Estimated by a model fitted to DFT

## pentavanadium trisilicide (100)/platinum dioxide (100)
ML-estimated r2SCAN+rVV10 results
remark: this method failed a lab check: work of separation
work of separation: 5 J/m²

## ZrO2-terminated cubic perovskite-structured barium zirconate (001) covered by strontium(111)
ML-estimated r2SCAN+rVV10 results
remark: this method failed a lab check: a work of adhesion's change between two substrates
work of separation: 1.2 J/m²

## aluminum(100)/lanthanum nitride (100)
ML-estimated r2SCAN+rVV10 results
remark: this method failed a lab check: work of separation
work of separation: 1.4 J/m²

## Pm-3m ScRh3(110) on P63/mmc Re(10-10)
ML-estimated r2SCAN+rVV10 results
work of separation: 4.8 J/m²

## Bi(0001) on VN(001) (rock salt structure)
ML-estimated r2SCAN+rVV10 results
remark: this method has passed no lab check, and failed one on pairs that react
work of separation: 0.7 J/m²

## nickel germanide (001)/Ag2BaSnS4(100)
ML-estimated r2SCAN+rVV10 results
remark: this method failed a lab check: work of separation
work of separation: 0.9 J/m²

## NbRh3(100)/calcium cyanamide (01-12)
ML-estimated r2SCAN+rVV10 results
remark: this method failed a lab check: work of separation
work of separation: 1.3 J/m²

## titanium aluminum carbide 312 (0001)/copper gallium diselenide (110)
ML-estimated r2SCAN+rVV10 results
remark: this method failed a lab check: work of separation
work of separation: 3 J/m²

## zirconium dodecaboride (110)/yttrium dihydride (110)
ML-estimated r2SCAN+rVV10 results
work of separation: 3.3 J/m²

## boron arsenate (100)/Na4OI2(001)
ML-estimated r2SCAN+rVV10 results
work of separation: 0.3 J/m²

## nickel monoaluminide (110)/Pd3Sn(111)
ML-estimated r2SCAN+rVV10 results
work of separation: 2.9 J/m²

## titanium diboride (0001)/copper cadmium germanium selenide (103)
ML-estimated r2SCAN+rVV10 results
remark: this method failed a lab check: work of separation
work of separation: 3.6 J/m²

## Ti-terminated 211 MAX-structured Ti2AlN(0001) covered by zinc(0001)
ML-estimated r2SCAN+rVV10 results
remark: this method has passed no lab check, and failed one on pairs that react
work of separation: 3.4 J/m²

## strontium fluoride (111)/trigonal praseodymium(III) oxide (01-11)
ML-estimated r2SCAN+rVV10 results
work of separation: 0.9 J/m²

## iridium(111)/nickel monoaluminide (110)
ML-estimated r2SCAN+rVV10 results
work of separation: 4.8 J/m²

## rock salt-structured zirconium nitride (110) covered by beryllium(0001)
ML-estimated r2SCAN+rVV10 results
remark: this method has passed no lab check, and failed one on pairs that react
work of separation: 2.7 J/m²

## molybdenum diboride (10-14)/rhenium(0001)
ML-estimated r2SCAN+rVV10 results
work of separation: 4.4 J/m²

## ZrMo2(111)/Ti2AlN(0001)
ML-estimated r2SCAN+rVV10 results
work of separation: 5.1 J/m²

## hexagonal yttrium disilicide (10-10)/InGaSb2(001) [zincblende (100)]
ML-estimated r2SCAN+rVV10 results
remark: this method failed a lab check: work of separation
work of separation: 0.8 J/m²

## platinum manganese (101)/potassium peroxide (111)
ML-estimated r2SCAN+rVV10 results
remark: this method failed a lab check: work of separation
work of separation: 0.5 J/m²

## calcium pyroniobate (110)/cesium tellurium chloride (110)
ML-estimated r2SCAN+rVV10 results
work of separation: 0.5 J/m²

## Cmcm MgTi2O5(110) on Cmc21 Zn2PN3(100)
ML-estimated r2SCAN+rVV10 results
work of separation: 1.4 J/m²

## molybdenum disilicide (110)/rhombohedral indium monoselenide (0001)
ML-estimated r2SCAN+rVV10 results
remark: this method failed a lab check: work of separation
work of separation: 0.6 J/m²

## I4/mmm ZrAl3(001) on P63/mmc Ti2GaN(0001)
ML-estimated r2SCAN+rVV10 results
work of separation: 4.1 J/m²